Surrogate-model predictions for known or invented materials.

Calculations on ReCoMg2O6 [P21/c] with ML-PBEsol+U yield an electronic dielectric constant of 7.8. Calculations on Au3Rb4Br [Cmcm] with ML-r2SCAN yield an ε∞ (r2SCAN) of 5.3. With ML-r2SCAN, we obtain for Be2SiTe3Se [I-4] an ε∞ (r2SCAN) of 7.5. With ML-HSE06, on the structure from r²SCAN, we obtain for trirutile zinc tantalate a HSE06 electronic dielectric constant of 4.6. Calculations on CaP6N12H4 [C2] with ML-r2SCAN yield an electronic dielectric constant of 3.8. Calculations on AgThAsSe [P3m1] with ML-HSE06, on the structure from r²SCAN yield a HSE06 electronic dielectric constant of 10. Calculations on Li2CdSnTe4 [I-4] with ML-r2SCAN yield an ε∞ (r2SCAN) of 6.6. With ML-r2SCAN, we obtain for ScSb3N4 [Cm] an ε∞ (r2SCAN) of 8.